At the ML-DFT-HSE06 level, FrCu3SeS (P3m1) shows a predicted band gap of 2.6 eV.
According to ML-r2SCAN+rVV10, amorphous Mg58Ge20Y12Si10 oxide (remark: a learned potential made the glass) has a formation energy of -2.8 eV/atom.
According to ML-r2SCAN+rVV10, C$_6$H$_8$Be$_2$F$_6$N$_4$ (C2/c) has a hole mass of 4 m_e.
According to ML-DFT-r2SCAN, CuTi$_2$SbO$_6$ (P1) has a shear modulus of 37 GPa.
According to ML-DFT-r2SCAN, a-SiO$_2$/(Dy,Sm)O$_x$/a-HfO$_2$ (Dy:Sm = 75:25 in the interlayer) (remark: a learned potential made the glass; this method failed a lab check; the HfO2 is largely crystalline) has a threshold shift of -0.41 V.
At the ML-r2SCAN+rVV10 with HSE06 band edges level, a CaF$_2$ (111)/Ge (100) junction shows a valence offset (film less substrate) of -5.9 eV.
At the ML model of the study of adsorption in HSE06+D4 (starting from r2SCAN's structures) level, the (001) face of Hf$_2$TiC$_3$ (Immm) shows an adsorption energy of F by HSE06+D4 of -0.5 eV.
According to an ML model of a dielectric-dependent hybrid+SOC, the interface of BaZrO$_3$ with Sr$_{0.5}$Pb$_{0.5}$TiO$_3$ (substrate: PbHfO$_3$(001)) (remark: this method failed a lab check) has a hole barrier from the first layer into the second of -1.2 eV.
According to ML-r2SCAN+rVV10, ordered AgIn$_{0.5}$Ga$_{0.5}$Se$_2$ (I$\bar{4}$) has a mean lattice thermal conductivity with one isotope of each element at 300 K by the Boltzmann equation in r2SCAN of 0.6 W/(m K).
According to ML-r2SCAN+D3, Ga–Sb–Te–S glass (8 at.% Ga, 14 at.% Sb, 28 at.% Te and 50 at.% S) (remark: a learned potential made the glass) has a predicted gap without tail states of 1.1 eV.
At the ML-DFT-r2SCAN level, Ge2BiAsS7 (Pc) shows a mean electron effective mass of 0.7 electron masses.
According to ML-r2SCAN with HSE06's shift, Sc–Ge–Se glass (22 at.% Sc, 42 at.% Ge and 36 at.% Se) (remark: a learned potential made the glass; this method failed a lab check) has a predicted Tauc gap of 1.2 eV.